Sr2Sc4In6NiIr2 (P4mm)
functional: ML-DFT (r2SCAN)
predicted Eg (with SOC): 0.00 eV

K2GeSe3 (C2/m)
functional: ML-hybrid DFT (HSE06)
predicted Eg (with SOC): 2.42 eV

CaHgSi2As4 (I-4)
functional: ML-DFT (r2SCAN)
predicted Eg (with SOC): 0.88 eV

EuIr2N2 (P3_221)
functional: ML-DFT (r2SCAN)
predicted Eg (with SOC): 0.00 eV

V7Ag4PH4O24 (C2/c)
functional: ML-hybrid DFT (HSE06)
predicted Eg (with SOC): 2.81 eV

La3RhBi2 (Pnma)
functional: ML-hybrid DFT (HSE06)
predicted Eg (with SOC): 0.03 eV

Cs6CdSn2 (C2/m)
functional: ML-DFT (r2SCAN)
predicted Eg (with SOC): 0.32 eV

Al2Zn3GaPd3 (Ibam)
functional: ML-DFT (r2SCAN)
predicted Eg (with SOC): 0.00 eV